Machine-learning estimates, not calculations

[estimated r2SCAN+rVV10] tetragonal tin monoxide (001) covered by tantalum nitride (10-11) [P-6m2] (remark: this method failed a lab check: work of separation): work of separation W_sep = 1.81 J/m2
[estimated r2SCAN+rVV10] cubic barium fluoride (111) covered by cubic AuZn(111) (remark: this method failed a lab check: work of separation): work of separation W_sep = 0.86 J/m2
[estimated r2SCAN+rVV10] trigonal IrGe4(10-10) covered by hexagonal magnesium(0001): work of separation W_sep = 1.76 J/m2
[estimated r2SCAN+rVV10] hcp erbium(10-10) covered by tetragonal zirconium dihydride (101): work of separation W_sep = 2.31 J/m2
[estimated r2SCAN+rVV10] orthorhombic platinum tetrafluoride (110) covered by orthorhombic strontium zinc oxide (100): work of separation W_sep = 1.57 J/m2
[estimated r2SCAN+rVV10] silica(100) [P41212] covered by cubic Ta3Al2C(110) (remark: this method failed a lab check: work of separation): work of separation W_sep = 2.81 J/m2
[estimated r2SCAN+rVV10] I41/amd MoB(001) on I4/m Ti4O5(001): work of separation W_sep = 2.85 J/m2
[estimated r2SCAN+rVV10] R-3m PtCoO2(01-12) on R-3m B6P(10-11) (remark: this method failed a lab check: work of separation): work of separation W_sep = 2.9 J/m2
[estimated r2SCAN+rVV10] hexagonal palladium silicide (10-10) covered by hexagonal Hf3Al3C5(0001): work of separation W_sep = 3.25 J/m2
[estimated r2SCAN+rVV10] CrB-type nickel monoboride (111) covered by B2 ErMg(110): work of separation W_sep = 3.37 J/m2
[estimated r2SCAN+rVV10] hexagonal AuSn(10-10) covered by orthorhombic titanium digermanide (001): work of separation W_sep = 1.4 J/m2
[estimated r2SCAN+rVV10] C49 zirconium disilicide (021) covered by hexagonal hafnium(10-11): work of separation W_sep = 3.58 J/m2
[estimated r2SCAN+rVV10] cubic lanthanum antimonide (100) covered by cubic titanium nitride (100): work of separation W_sep = 0.91 J/m2
[estimated r2SCAN+rVV10] Fd-3m NdPt2(100) on Pm-3m FeCo(110): work of separation W_sep = 3.45 J/m2
[estimated r2SCAN+rVV10] Pna21 MgGeN2(010) on Fm-3m MgO(100): work of separation W_sep = 0.87 J/m2
[estimated r2SCAN+rVV10] cubic tantalum nitride (100) covered by L12 NbRh3(100): work of separation W_sep = 3.79 J/m2
[estimated r2SCAN+rVV10] α-Pt2Si(101) covered by L12 trinickel silicide (110): work of separation W_sep = 4.17 J/m2
[estimated r2SCAN+rVV10] orthorhombic GaO2H(100) covered by orthorhombic barium zinc fluoride (010): work of separation W_sep = 0.48 J/m2
[estimated r2SCAN+rVV10] orthorhombic bismuth metasilicate (100) covered by tetragonal magnesium hydride (101): work of separation W_sep = 1.66 J/m2
[estimated r2SCAN+rVV10] cubic sodium chloride (100) covered by cubic rubidium bromide (100): work of separation W_sep = 0.2 J/m2
[estimated r2SCAN+rVV10] tetragonal niobium tetratelluride (100) covered by tetragonal dizirconium silicide (001): work of separation W_sep = 2.89 J/m2
[estimated r2SCAN+rVV10] gallium(010) on K2NiF4-type strontium orthotitanate (001) (remark: this method failed a lab check: a work of adhesion's change between two substrates): work of separation W_sep = 0.82 J/m2
[estimated r2SCAN+rVV10] tetragonal ditantalum boride (101) covered by CrB-type tantalum monoboride (111): work of separation W_sep = 7.93 J/m2
[estimated r2SCAN+rVV10] Cmce Bi2TeO6(010) on Cmcm InPO4(011): work of separation W_sep = 1.22 J/m2